Surrogate-model predictions for materials that may not exist:

Crystal, Symmetry, System, Theory, Valence band maximum below the vacuum level [eV]
Na3NO4, P21/c, (102) surface, ML-DFT (r2SCAN), 4.38
In4GaN5, P21, (10-2) surface, ML-r2SCAN+rVV10, 5.40
CeCaZr3N6, "Cmc21, orthorhombic", (130) surface, ML-DFT (r2SCAN), 3.56
K2ZnO2, R3m, (11-23) surface, ML-r2SCAN+rVV10, 2.72
Ag3RuW7Au5S20, "Amm2, orthorhombic", (113) surface, ML-DFT (r2SCAN), 5.07
Zn4In2NiAgSe8, I-42m, (001) surface, ML-r2SCAN+rVV10, 5.10
beta-cuprous thiocyanate, "P63mc, hexagonal", (11-20) surface, ML-DFT (r2SCAN), 5.02
Rb2CdGeTe4, Fddd, (011) surface, ML-r2SCAN+rVV10, 4.39
Ba3Pd2Se5, "Immm, orthorhombic", (001) surface, ML-DFT (r2SCAN), 3.84
LiScNpS4, "Imma, orthorhombic", (013) surface, ML-r2SCAN+D4, 5.44
LiAgCuSbS4, "I-4, tetragonal", (100) surface, ML-r2SCAN+rVV10, 5.52
TiSnO4, "Cmmm, orthorhombic", (010) surface, ML-DFT (r2SCAN), 7.52